Immm CsS(011) on Fm-3m Cs2ZrCl6(110) by ML-r2SCAN+rVV10 (remark: this method failed a lab check) → work of separation (WoS) 0.17 J/m2
InAs(110) grown on Zr3GeO8(001) by ML-r2SCAN+rVV10 (remark: this method failed a lab check) → work of separation (WoS) 0.54 J/m2
Ir3Si(001) grown on HfSe3(001) by ML-r2SCAN+rVV10 (remark: this method failed a lab check) → work of separation (WoS) 1.73 J/m2
IrO2(101) grown on YH2(111) by ML-r2SCAN+rVV10 (remark: this method failed a lab check) → work of separation (WoS) 3.82 J/m2
WSi2(101) grown on SnO2(100), lattice match 2 by ML-r2SCAN+rVV10 (remark: this method failed a lab check) → work of separation (WoS) 2.16 J/m2
Fm-3m SrO(100) on Fd-3m Si(110), fit 2 by ML-r2SCAN+rVV10 (remark: this method failed a lab check) → work of separation (WoS) 0.92 J/m2
R-3m TlBiS2(10-14) on Fm-3m Au(111) by ML-r2SCAN+rVV10 (remark: this method failed a lab check) → work of separation (WoS) 1.08 J/m2
I-42d ZnSiAs2(100) on P21/m Zn3Mo2O9(001) by ML-r2SCAN+rVV10 (remark: this method failed a lab check) → work of separation (WoS) 0.64 J/m2
MnSb(10-10) grown on GaF3(10-14) by ML-r2SCAN+rVV10 (remark: this method failed a lab check) → work of separation (WoS) 0.82 J/m2
R-3c Al2O3(01-12) on P6/mmm TaB2(0001) by ML-r2SCAN+rVV10 (remark: this method failed a lab check) → work of separation (WoS) 2.29 J/m2
Ba3SnO(110) grown on ZnTe(110) by ML-r2SCAN+rVV10 (remark: this method failed a lab check) → work of separation (WoS) 0.76 J/m2
Ti2AlN(0001) grown on Li2S(111) by ML-r2SCAN+rVV10 (remark: this method failed a lab check) → work of separation (WoS) 0.84 J/m2